According to ML-r²SCAN+rVV10 with HSE06 band edges, an Ag-on-Mg antisite defect (AgMg) in AlMgAgTe₃ (Cm, monoclinic) (Δμ at the growth limit of lowest defect ΔH_f) (remark: further charges may be stable) has a formation energy for E_F in the middle of the band gap of -0.23 eV.